The numbers that follow are not calculations or measurements: all are machine-learned estimates of what the specified method would give. Some random noise has been added.

The ML-predicted HSE06 functional places the association energy (isolated defects minus complex) for neutral defects for the Co_{Ge}-Nb_{i} associate in zinc-blende Si0.5Ge0.5 (an ordered alloy) at about 2.29 eV.
According to ML-predicted HSE06, the interstitial binding energy (relative to the existing neutral cluster and a distant neutral interstitial, positive if bound) for the complex formed when an interstitial sodium atom joins a complex of one vacancy and two Sn on adjoining lattice sites in diamond cubic silicon equals 1.43 eV.
If ML-predicted HSE06 is used for one carbon atom in an interstitial position added to the InV complex in Si-I (remark: all defects neutral), the resulting binding energy of the added interstitial is about 5.0 eV.
The value we adopt for the ML-predicted HSE06 total cluster binding energy of the SnAl3V cluster in Ge (remark: all defects neutral) is about 2.0 eV.
In ML-predicted HSE06, the binding energy of the added interstitial associated with one vanadium atom in an interstitial position added to a vacancy whose nearest neighbours include two B in diamond-cubic germanium (remark: all defects neutral) is 4.58 eV.
The entry for a vacancy with two Bi on neighbouring lattice sites in Ge (germanium) records the ML-predicted HSE06 total binding energy (fully separated minus clustered, neutral charge states throughout) as 2.9 eV.
With the ML-predicted HSE06 functional, the binding energy (positive if they attract) (between neutral defects) for the Mn–Re complex (Mn$_\text{i}$–Re$_\text{Ge}$) in zinc-blende SiGe (ordered arrangement of the alloy atoms) works out to 2.3 eV.
Applied to chromium at an interstitial site adjacent to vanadium at an interstitial site in Ge (germanium), ML-predicted HSE06 gives the binding energy Eb for neutral defects (positive = bound) as 2.0 eV.
The ML-predicted HSE06 result for the binding energy of the complex (positive = bound) for neutral pair from neutral constituents of Te on Si's site next to interstitial Co in diamond cubic Si (Fd-3m) is about 0.67 eV.
For a vacancy decorated with one Mg and three Zn on adjacent substitutional sites in diamond cubic Si (Fd$\bar{3}$m), the full dissociation energy (cost of separating the cluster into a vacancy and individual dopants, all neutral) expected from ML-predicted HSE06 is about 6.6 eV.
System: N on Si's site next to interstitial Nb in diamond cubic Si (Fd-3m); functional: ML-predicted HSE06; binding energy E_b for neutral pair from neutral constituents (energy released on pairing): 1.65 eV.
Entry for O on Si's site next to interstitial Cr in zinc-blende SiGe (F-43m, an ordered alloy): ML-predicted HSE06 binding energy E_b for neutral pair from neutral constituents (isolated defects minus complex) = 2.2 eV.
[ML-predicted HSE06] The interstitial trapping energy (energy before capture minus energy after, neutral charge states throughout) for a vacancy decorated with one Zn on adjacent substitutional sites in diamond cubic silicon (Fd-3m, No. 227) after capturing the Fe_i defect is about 3.1 eV.
The ML-predicted HSE06 result for the E_bind (energy cost of separating the pair) for neutral pair from neutral constituents of the tungsten-oxygen pair (W_{Ge}–O_{Ge}) in zinc-blende SiGe (ordered alloy phase) is 0.70 eV.
